Surrogate-model predictions

Within estimated HSE06, a nearest-neighbor pair of interstitial N and Mg in place of one Ga atom in monoclinic Ga2O3 is found to have a binding energy of the -1 complex of 0.2 eV.
The In-on-Hf substitution adjacent to the O_i defect in HfO2 (Pca21) was studied in surrogate HSE06, where its binding energy (positive if they attract) (In_Hf(0) + O_i(+2) → In_Hf–O_i(+2)) equals 0.62 eV.